Estimated by a model fitted to DFT

Si, fluorine–magnesium complex (F$_\text{i}$–Mg$_\text{Si}$)
functional: estimated HSE06 hybrid DFT
binding energy for (Mg$_\text{Si}$-F$_\text{i}$) (q = -1) from Mg$_\text{Si}$ (q = -2) + F$_\text{i}$ (q = +1) (isolated defects minus complex): 1.74 eV

monoclinic HfO$_2$, selenium–boron complex (Se$_\text{O}$–B$_\text{Hf}$)
functional: surrogate HSE06 hybrid DFT
binding energy for neutral defects (isolated defects minus complex): 3.05 eV

GaN, fluorine–sulfur complex (F$_\text{i}$–S$_\text{N}$)
functional: ML-predicted HSE06 hybrid DFT
binding energy for (S$_\text{N}$-F$_\text{i}$) (q = +2) from S$_\text{N}$ (q = +1) + F$_\text{i}$ (q = +1) (isolated defects minus complex): -0.28 eV

4H-SiC, zinc–boron complex (Zn$_\text{Si}$–B$_\text{C}$)
functional: ML-estimated HSE06 hybrid DFT
remark: shallow levels aren't counted
transition level ε(0/-) measured from the VBM: 0.49 eV

β-Ga$_2$O$_3$, titanium–gallium complex (Ti$_\text{Ga}$–Ga$_\text{O}$)
functional: estimated HSE06 hybrid DFT
remark: shallow levels aren't counted
transition level ε(6+/4+) measured from the VBM: 1.33 eV

sapphire (Al$_2$O$_3$), iron–beryllium complex (Fe$_\text{Al}$–Be$_\text{Al}$)
functional: surrogate HSE06 hybrid DFT
remark: shallow levels aren't counted
transition level ε(-/2-) measured from the VBM: 4.77 eV

A-La$_2$O$_3$, titanium–sulfur complex (Ti$_\text{La}$–S$_\text{O}$)
functional: ML-HSE06 hybrid DFT
binding energy for neutral defects (isolated defects minus complex): 0.8 eV

AlN, lithium–zinc complex (Li$_\text{i}$–Zn$_\text{Al}$)
functional: ML-predicted HSE06 hybrid DFT
binding energy for (Zn$_\text{Al}$-Li$_\text{i}$) (q = 0) from Zn$_\text{Al}$ (q = -1) + Li$_\text{i}$ (q = +1) (isolated defects minus complex): 0.91 eV